Neural-network predictions (not simulated directly)

When Na5InO4 (Pmmn) is calculated with ML-r²SCAN, the shear modulus is 23.1 GPa.

When KGaTe2 (No. 84) is calculated with ML-r2SCAN+rVV10 (remark: without LO-TO splitting), the top optical phonon is 233 cm-1.

When amorphous La–Si–Al–Sr–O (21.5 at.% La, 8.2 at.% Si, 5.5 at.% Al, 3.9 at.% Sr and 60.9 at.% O) is calculated with ML-r2SCAN with HSE06's shift (remark: a learned potential made the glass; this method failed a lab check), the estimated Tauc gap is 5.61 eV.

We ran ML-HSE06 on PdB26N27 (P1) and found that its estimated band gap is 1.79 eV.

We ran ML-r²SCAN on Hf2TcAl (No. 123) and found that its estimated band gap is 0.00 eV.

When Zr8Ti4Co2SiC (No. 227) is calculated with ML-r²SCAN (remark: without LO-TO splitting), the top optical phonon is 466 cm-1.

We ran ML-HSE06 with spin–orbit coupling on In0.125Al0.5Ga0.375As0.5625P0.4375/GaP0.5625Sb0.4375 on GaAs(001) (remark: this method failed a lab check) and found that its hole barrier from the first layer into the second is -0.79 eV.

When double perovskite LiNd2OsO6 is calculated with ML-r²SCAN, the shear modulus is 61 GPa.

We ran ML-r²SCAN on Y8S11 (No. 63) and found that its plasma frequency is 2.28 eV.

We ran ML-r²SCAN on PbSb5S8 (No. 12) and found that its estimated band gap is 0.05 eV.

When amorphous Si75Al25 oxynitride with 19% N is calculated with ML-r²SCAN (remark: a learned potential made the glass), the estimated gap with tail states is 4.01 eV.

We ran ML-HSE06 on MnCrTeO6 (No. 15) and found that its electronic permittivity is 5.59.

We ran ML-r²SCAN on Ta2MnAl3 (No. 63) and found that its estimated band gap is 0.00 eV.

We ran ML-r2SCAN+U+rVV10 on FrFe2Cl7 (No. 12) and found that its mean electron mass is 28 m_e.

We ran ML-r2SCAN+rVV10 on Se30H34Co2P4O8 (P-1) and found that its bulk modulus is 14.6 GPa.

We ran ML-r2SCAN+D4 on omega-Hf (0001) and found that its work function is 4.47 eV.

When NbFI2 (C2) is calculated with ML-G0W0 with spin-orbit coupling, the estimated band gap is 1.72 eV.

We ran ML-r2SCAN, quasi-harmonic to first order on FeCo5La6 (No. 1) and found that its mean linear thermal expansion at 300 K by r2SCAN is 11.7 10⁻⁶/K.

When Te on O's site in Ca2BiO2(AsO4) (Cmc21) is calculated with ML-HSE06 (remark: further charges may be stable), the transition level above valence band (+1/0) is 1.41 eV.

We ran ML-r²SCAN on diamond(110) with a NbB overlayer and found that its interface energy is 4.50 J/m².

We ran ML-r²SCAN on the (01-18) surface of NaNO3 (R-3c) (from the bulk band edges) and found that its ionization energy is 6.92 eV.

We ran ML-r²SCAN on amorphous Si–Mg–O–N (35.3 at.% Si, 3.9 at.% Mg, 33.4 at.% O and 27.4 at.% N) (remark: a learned potential made the glass) and found that its static dielectric constant is 6.61.

When TiRh4Be3 (001) (No. 123) is calculated with ML-r²SCAN, the surface energy is 2.54 J/m2.

We ran ML-HSE06 on LuMnVSi24O53 (No. 25) and found that its estimated band gap is 3.55 eV.

When Ca4RhP (No. 123) is calculated with ML-r²SCAN, the plasma frequency is 2.55 eV.

We ran ML-r²SCAN on CaMg3CrSnPd8 (No. 63) and found that its estimated band gap is 0.00 eV.

When Sr2GaCuAs4Au6 (No. 8) is calculated with ML-r²SCAN, the estimated band gap is 0.00 eV.

When STiO3 (P2/c) is calculated with ML-r²SCAN (remark: without LO-TO splitting), the top optical phonon is 1017 cm-1.

We ran ML-r2SCAN with HSE06 band edges on the point defect F_Se in AgCuCdSiSe4 (No. 82) (in the growth that favours it most) (remark: further charges may be stable) and found that its formation energy with Fermi level in mid gap is 1.31 eV.

When the point defect H_i in ordered Ba0.25Sr0.75F2 (No. 221) (in the growth that favours it most) is calculated with ML-r2SCAN with HSE06 band edges (remark: further charges may be stable), the formation energy with Fermi level in mid gap is 1.45 eV.

When Cd2SeTe(001) with a Ru2Si overlayer is calculated with ML-r²SCAN, the interface energy is 1.29 J/m².

When Zr2I (100) (No. 141) is calculated with ML-GGA-PBEsol, the work function is 3.59 eV.